Approximate values from a learned model for known or invented materials (not first-principles results)

BaZn on amorphous ZrO2 by ML-r2SCAN meta-GGA (remark: a learned potential made the glass; this method failed a lab check) -> metal gate effective work function 3.55 eV
amorphous Sm₀.₉Ta₀.₁O₁.₆ deposited on monolayer MoS₂ by ML-r²SCAN with hybrid band edges (remark: a learned potential made the glass; this method failed a lab check; 4f levels left out) -> CBO (Sm₀.₉Ta₀.₁O₁.₆ − MoS₂) 3.31 eV
CuZn(110)/thortveitite-type Sc₂Si₂O₇(110) interface by ML-r²SCAN+rVV10 (remark: this method failed a lab check) -> work of separation 0.61 J/m²
orthorhombic Sr₄Sn₃O₁₀ (strontium tin oxide) (Cmce) by ML-r2SCAN meta-GGA -> hole effective mass mp* 5.5 m_0
monolayer PtS₂ in contact with Pt₃Sn(111) by ML-r²SCAN+rVV10 -> work per unit area to rigidly separate the interface 1.21 J/m²
orthorhombic Y₂Pd₃Ge (yttrium palladium germanide) (Pmm2) by ML-r2SCAN meta-GGA -> modulus of rigidity (G) 27.4 GPa
tetragonal bismuth oxytelluride (Bi₂O₂Te) (I4/mmm), As_Te by an ML model of the study of a defect (r²SCAN, against HSE06's band edges) (remark: further charges may be stable) -> ΔHf of the defect at EF = E_VBM + Eg/2 in its most favorable growth limit 1.30 eV
HfW2 on GaN(000-1) by ML-r2SCAN meta-GGA -> interfacial energy -0.71 J/m²
rhombohedral Mo-Lu compound Mo₃Lu₂ (R3̄m), migration of the lutetium vacancy, path: the easiest by ML-r²SCAN on a learned potential's paths -> diffusion energy barrier 0.91 eV
tetragonal YBi(NbO₄)₂ (I4̄m2) by ML-r2SCAN meta-GGA -> effective mass of electrons 1.14 m_0
film of hexagonal C(0001) on hexagonal Co(0001) by ML-r²SCAN+rVV10 (remark: this method failed a lab check) -> work of separation 0.66 J/m²
tetragonal Rb₂TiBr₅Cl (I4mm) by ML-r²SCAN+rVV10 -> effective mass of electrons 2.11 m_0